Rough figures, taken from calculations and perturbed at random.

The energy to transfer the dopant from the Al₀.₂₅Ga₀.₇₅N interior to the interface obtained with approximate DFT-HSE06 for the Al₀.₂₅Ga₀.₇₅N/GaN(0001) heterostructure with an interfacial N atom replaced by Sb (2.85×10¹⁴ per cm²) is -0.4 eV.
For substitutional As on Ge or Si sites at the Si₀.₅Ge₀.₅/Si(111) interface (1.95×10¹⁴ per cm²) (remark: the alloy is an ordered stand-in), the energy to transfer the dopant from the Si₀.₅Ge₀.₅ interior to the interface expected from approximate DFT-r2SCAN is about -0.09 eV.
Q: What is the approximate DFT-r2SCAN segregation energy relative to bulk silicon for interstitial Na at the Si₀.₅Ge₀.₅/Si(111) interface (0.65×10¹⁴ per cm²) (remark: the alloy is an ordered stand-in)? A: about -0.23 eV.
Q: What is the approximate DFT-HSE06 energy to transfer the dopant from the In₀.₅Ga₀.₅As interior to the interface for Si replacing Ga or In at the interface of In₀.₅Ga₀.₅As grown on InP(001) (1.43×10¹⁴ per cm²) (remark: another sort of site lies lower)? A: 0.0 eV.
For F as an interstitial at the interface of AlAs on GaAs(001) (1.56×10¹⁴ per cm²), the approximate DFT-r2SCAN energy to transfer the dopant from the GaAs interior to the interface is -0.74 eV.
Note on the Al₀.₂₅Ga₀.₇₅N/GaN(0001) heterostructure with an interfacial N atom replaced by Bi (2.85×10¹⁴ per cm²): energy to transfer the dopant from the GaN interior to the interface with approximate DFT-HSE06 is -0.05 eV.
With the approximate DFT-r2SCAN functional, the energy to transfer the dopant from the GaN interior to the interface for the Al₀.₂₅Ga₀.₇₅N/GaN(0001) heterostructure with an interfacial N atom replaced by As (2.85×10¹⁴ per cm²) works out to about -0.01 eV.
Within the approximate DFT-HSE06 approximation, the energy to transfer the dopant from the Si₀.₅Ge₀.₅ interior to the interface for substitutional S on Ge or Si sites at the Si₀.₅Ge₀.₅/Si(110) interface (1.19×10¹⁴ per cm²) (remark: the alloy is an ordered stand-in) takes the value about 0.00 eV.
The segregation energy relative to bulk silicon for substitutional Bi on Ge or Si sites at the Si₀.₅Ge₀.₅/Si(001) interface (1.69×10¹⁴ per cm²) (remark: the alloy is an ordered stand-in), according to approximate DFT-r2SCAN, is -0.04 eV.
Next is the Ge/Si(001) heterojunction with F incorporated interstitially at the interface (1.69×10¹⁴ per cm²), where approximate DFT-HSE06 puts the segregation energy relative to bulk silicon at -0.08 eV.
